Output of a DFT surrogate for materials that may not exist

Within ML-r²SCAN+rVV10, anti-CdI2-type diniobium carbide (01−11) covered by ruthenium(0001) (remark: this method failed a lab check) is found to have a work of separation of 4.7 J/m².
Mn4CrInSn2O15 [P-1] was studied in ML-r²SCAN, where its formation energy equals -1.9 eV atom⁻¹.